InHf4Ru5 (P4/mmm) by ML-DFT (r2SCAN) => imaginary part of the dielectric function at 633 nm 21.4
trigonal AgTe2 (P-3m1, trigonal) by ML-r2SCAN+rVV10 => imaginary part of the dielectric function at 633 nm 9.7
orthorhombic Al2RhY (Cmcm, orthorhombic) by ML-DFT (r2SCAN) => imaginary part of the dielectric function at 633 nm 16.0
monoclinic Au2In3 (C2/m, monoclinic) by ML-DFT (r2SCAN) => imaginary part of the dielectric function at 633 nm 22.6
Ca12MgPt6 (Im-3) by ML-DFT (r2SCAN) => imaginary part of the dielectric function at 633 nm 11.4
orthorhombic PdYGe2 (Cmcm, orthorhombic) by ML-DFT (r2SCAN) => imaginary part of the dielectric function at 633 nm 16.4
tetragonal Cu2Zr4O (I4/mmm, tetragonal) by ML-DFT (r2SCAN) => imaginary part of the dielectric function at 633 nm 20.5
monoclinic Ag3ZrSi (P2_1/m, monoclinic) by ML-DFT (r2SCAN) => imaginary part of the dielectric function at 633 nm 19.2
hexagonal GaTa4C2As (P-6m2, hexagonal) by ML-DFT (r2SCAN) => imaginary part of the dielectric function at 633 nm 19.0
cubic SMgAgAl (F-43m, cubic) by ML-DFT (r2SCAN) => imaginary part of the dielectric function at 633 nm 14.2
orthorhombic LaNiGeOs2 (Pmma, orthorhombic) by ML-DFT (r2SCAN) => imaginary part of the dielectric function at 633 nm 23.0
Hf2In4SnIr (P4/mmm) by ML-DFT (r2SCAN) => imaginary part of the dielectric function at 633 nm 24.7
hexagonal WScN2 (P6_3/mmc, hexagonal) by ML-DFT (r2SCAN) => imaginary part of the dielectric function at 633 nm 8.2
trigonal In2AuPd3Sr2 (P3m1, trigonal) by ML-DFT (r2SCAN) => imaginary part of the dielectric function at 633 nm 6.3
tetragonal CoSi3GeOs3 (P-4m2, tetragonal) by ML-DFT (r2SCAN) => imaginary part of the dielectric function at 633 nm 12.0
rhombohedral Th6Ca5SiSbP8 (R3, rhombohedral) by ML-DFT (r2SCAN) => imaginary part of the dielectric function at 633 nm 5.1
orthorhombic Th3CaLi4P7 (Cmmm, orthorhombic) by ML-DFT (r2SCAN) => imaginary part of the dielectric function at 633 nm 7.0
monoclinic RuPd2Se6 (C2/m, monoclinic) by ML-r2SCAN+rVV10 => imaginary part of the dielectric function at 633 nm 22.3
tetragonal CuAg2GeO4 (I-4, tetragonal) by ML-DFT (r2SCAN) => imaginary part of the dielectric function at 633 nm 1.5
tetragonal Cu3FeEuS5 (I-42m, tetragonal) by ML-DFT (r2SCAN) => imaginary part of the dielectric function at 633 nm 4.8
HfScV8Rh10 (Cmmm) by ML-DFT (r2SCAN) => imaginary part of the dielectric function at 633 nm 34.2
monoclinic Pt3AgSc (Cm, monoclinic) by ML-DFT (r2SCAN) => imaginary part of the dielectric function at 633 nm 23.7
monoclinic Ga2AgCa2 (C2/m, monoclinic) by ML-DFT (r2SCAN) => imaginary part of the dielectric function at 633 nm 15.8
monoclinic Tc2FeKO8 (C2/m, monoclinic) by ML-r2SCAN+U => imaginary part of the dielectric function at 633 nm 0.2
LaGaSb2 (C2221) by ML-r2SCAN+rVV10 => imaginary part of the dielectric function at 633 nm 17.7
orthorhombic Pt4In4NbTi3 (Amm2, orthorhombic) by ML-DFT (r2SCAN) => imaginary part of the dielectric function at 633 nm 29.1
Zn2BiGa5 (Immm) by ML-DFT (r2SCAN) => imaginary part of the dielectric function at 633 nm 32.6
monoclinic Zr6GeNb3S2 (C2/m, monoclinic) by ML-DFT (r2SCAN) => imaginary part of the dielectric function at 633 nm 23.4
tetragonal Ru5ScHf4 (P4/mmm, tetragonal) by ML-DFT (r2SCAN) => imaginary part of the dielectric function at 633 nm 22.1
cubic AuSbTe (P2_13, cubic) by ML-DFT (r2SCAN) => imaginary part of the dielectric function at 633 nm 22.9
cubic Cu3RuO4 (Pm-3n, cubic) by ML-r2SCAN+U => imaginary part of the dielectric function at 633 nm 7.5
tetragonal La5ZrSi (P4/mmm, tetragonal) by ML-DFT (r2SCAN) => imaginary part of the dielectric function at 633 nm 22.5